ML estimates for materials that may not exist.

[ML-r2SCAN, from the Fermi surface] LiAc3Ti8H19 (C2221): mean plasma energy ħω_p = 1.19 eV